Predictions of a model fitted to DFT (not first-principles results):

ML-r2SCAN+rVV10 run on P-3m1 Sc2C(0001)/Pnma YAlO3(001) interface, coincidence cell 2 finished: shortest interatomic distance across the interface = 2.1 Å
ML-r2SCAN+rVV10 run on P-3m1 Sc2C(0001) on Pm-3m BaSnO3(100), fit 3 finished: shortest interatomic distance across the interface = 2.1 Å
ML-r2SCAN+rVV10 run on P6/mmm SrPd5(10-10)/P63mc CdS(10-10) interface, coincidence cell 4 finished: shortest interatomic distance across the interface = 2.4 Å
ML-r2SCAN+rVV10 run on P4/nmm ThOSe(001)/I4/mmm SrO2(001) interface finished: shortest interatomic distance across the interface = 3.0 Å
ML-r2SCAN+rVV10 run on P63/mmc CuS(0001)/P-3m1 Sc2C(0001) interface finished: shortest interatomic distance across the interface = 2.4 Å
ML-r2SCAN+rVV10 run on I4/m Zr5Te4(110) on I4/mmm ZrAl3(101) finished: shortest interatomic distance across the interface = 2.7 Å
ML-r2SCAN+rVV10 run on P42/mnm MgF2(100) on P-4m2 Ga2AsP(100) [zincblende (110)] finished: shortest interatomic distance across the interface = 2.1 Å
ML-r2SCAN+rVV10 run on P-3m1 Sm2O2S(0001)/Pnma LaYO3(110) interface finished: shortest interatomic distance across the interface = 2.3 Å
ML-r2SCAN+rVV10 run on Fm-3m LaH2(111)/Pnma NiSi(001) interface finished: shortest interatomic distance across the interface = 1.7 Å
ML-r2SCAN+rVV10 run on Fm-3m SrF2(111) on Cmcm CaSO4(001), fit 3 finished: shortest interatomic distance across the interface = 2.3 Å
ML-r2SCAN+rVV10 run on Cmcm BaPd(010)/P21/c As2S3(010) interface finished: shortest interatomic distance across the interface = 2.6 Å
ML-r2SCAN+rVV10 run on P-3m1 MgBe2N2(10-11)/P-4m2 AlInP2(100) [zincblende (110)] interface finished: shortest interatomic distance across the interface = 1.9 Å
ML-r2SCAN+rVV10 run on Ibam SiS2(010)/Pnma YF3(101) interface finished: shortest interatomic distance across the interface = 2.9 Å
ML-r2SCAN+rVV10 run on F-43m AlP(111)B on C2/c ZrMo2O8(20-1) finished: shortest interatomic distance across the interface = 1.8 Å
ML-r2SCAN+rVV10 run on P21/m MoTe2(001) on R-3c Al2O3(0001) finished: shortest interatomic distance across the interface = 2.9 Å
ML-r2SCAN+rVV10 run on I4/mmm In(101)/R-3 MgPdF6(21-3-2) interface finished: shortest interatomic distance across the interface = 2.0 Å
ML-r2SCAN+rVV10 run on Cmcm Sr2Ta2O7(010)/P212121 Ag2GeO3(001) interface finished: shortest interatomic distance across the interface = 2.2 Å
ML-r2SCAN+rVV10 run on P63/mmc WS2(0001)/Pbca PdSe2(001) interface finished: shortest interatomic distance across the interface = 3.3 Å
ML-r2SCAN+rVV10 run on Pnma YF3(101)/P63mc ZnO(11-20) interface finished: shortest interatomic distance across the interface = 2.0 Å
ML-r2SCAN+rVV10 run on R-3m NaLuS2(0001) on Pmn21 Cu3AsS4(010) finished: shortest interatomic distance across the interface = 2.9 Å
ML-r2SCAN+rVV10 run on Fm-3m TbAs(100) on F-43m GaAs(100) finished: shortest interatomic distance across the interface = 2.6 Å
ML-r2SCAN+rVV10 run on P42/mnm MoO2(100) on P42/mnm MgF2(100) finished: shortest interatomic distance across the interface = 2.0 Å
ML-r2SCAN+rVV10 run on Pm-3n W(110)/I-42d AgInTe2(001) interface finished: shortest interatomic distance across the interface = 2.7 Å
ML-r2SCAN+rVV10 run on P63/mmc Zn(0001)/P4/mmm MnGa(001) interface finished: shortest interatomic distance across the interface = 2.6 Å